SnIrO<sub>4</sub> (space group P2<sub>1</sub>/c), (100) face | ML-r²SCAN | ionisation energy: 6.28 eV
LaZrTa3O11 (space group C2), (111) surface | ML-r²SCAN | ionisation energy: 6.93 eV
BiSb<sub>3</sub>Au<sub>12</sub>Se<sub>16</sub> (space group Pmn2<sub>1</sub>), (110) face | ML-r²SCAN | ionisation energy: 5.53 eV
Pt<sub>2</sub>BP<sub>7</sub>F<sub>24</sub> (space group R3m), (11-20) face | ML-r²SCAN+rVV10 | ionisation energy: 6.99 eV
Ca<sub>10</sub>P<sub>2</sub>Se<sub>7</sub> (space group P2<sub>1</sub>/c), (10-1) face | ML-r²SCAN | ionisation energy: 3.98 eV
FeO(OH) (space group Pmn21), (001) surface | ML-r²SCAN+rVV10 | ionisation energy: 5.47 eV
Tl2Ge2Se5 (space group Cmcm), (110) surface | ML-r²SCAN | ionisation energy: 5.38 eV
Ca6MnO8 (space group Fm-3m), (111) surface | ML-r²SCAN+rVV10 | ionisation energy: 3.40 eV
SbAsS<sub>3</sub> (space group P2<sub>1</sub>/c), (010) face | ML-r²SCAN+rVV10 | ionisation energy: 5.94 eV
BaNi2O4 (space group P21/m), (010) surface | ML-r²SCAN | ionisation energy: 3.78 eV
BaZrN<sub>2</sub> (space group P4/nmm), (001) face | ML-r²SCAN+rVV10 | ionisation energy: 2.27 eV
NaSb<sub>3</sub>F<sub>10</sub> (space group P6<sub>3</sub>), (0001) face | ML-r²SCAN+rVV10 | ionisation energy: 7.55 eV
Na<sub>2</sub>LiFe<sub>3</sub>S<sub>6</sub> (space group F-43m), (110) face | ML-r²SCAN | ionisation energy: 5.21 eV
Mg<sub>4</sub>ThS<sub>6</sub> (space group Cmcm), (010) face | ML-r²SCAN | ionisation energy: 6.12 eV
ordered BaTe<sub>0.2</sub>Se<sub>0.8</sub> (space group Cc), (010) face | ML-r²SCAN | ionisation energy: 4.37 eV
ZnB₆N₆ (space group #157), (10-10) facet | ML-r²SCAN | ionisation energy: 4.85 eV
Ba<sub>2</sub>Ag<sub>2</sub>BiAs (space group Pmmn), (111) face | ML-r²SCAN+rVV10 | ionisation energy: 3.15 eV
Rb3MgBr5 (space group I4/mcm), (332) surface | ML-r²SCAN+rVV10 | ionisation energy: 5.90 eV
LaAlInN<sub>3</sub> (space group Cc), (010) face | ML-GGA-PBEsol | ionisation energy: 3.85 eV
BaPbSe<sub>2</sub> (space group I4<sub>1</sub>/amd), (112) face | ML-r²SCAN+rVV10 | ionisation energy: 4.47 eV
Zn<sub>2</sub>CdSe<sub>3</sub> (space group P6<sub>3</sub>mc), (10-10) face | ML-r²SCAN+rVV10 | ionisation energy: 5.90 eV
RaMoO4 (space group Pm), (10-1) surface | ML-r²SCAN | ionisation energy: 6.77 eV
Lu<sub>17</sub>Al<sub>6</sub>WO<sub>36</sub> (space group P1), (3-11) face | ML-r²SCAN+U | ionisation energy: 3.68 eV
Ba<sub>2</sub>NbO<sub>3</sub>N (space group Pnma), (001) face | ML-r²SCAN+rVV10 | ionisation energy: 3.43 eV
LaYAl<sub>6</sub>C<sub>6</sub> (space group P6<sub>3</sub>/mmc), (10-10) face | ML-r²SCAN | ionisation energy: 3.72 eV
VP<sub>2</sub>O<sub>7</sub> (space group Fdd2), (010) face | ML-r²SCAN | ionisation energy: 7.54 eV
SrPbCl<sub>4</sub> (space group C2/m), (113) face | ML-r²SCAN+rVV10 | ionisation energy: 7.12 eV
AgBa3SbO6 (space group R-3c), (11-20) surface | ML-r²SCAN | ionisation energy: 3.13 eV
ZnSe<sub>2</sub> (space group Pa-3), (111) face | ML-r²SCAN+rVV10 | ionisation energy: 5.31 eV
RbTaSBr<sub>4</sub> (space group P4/n), (001) face | ML-r²SCAN | ionisation energy: 6.85 eV
CuMn<sub>4</sub>S<sub>5</sub> (space group P-1), (110) face | ML-r²SCAN+U | ionisation energy: 5.41 eV
Sc<sub>3</sub>CoO<sub>6</sub> (space group R-3), (21-34) face | ML-r²SCAN | ionisation energy: 4.62 eV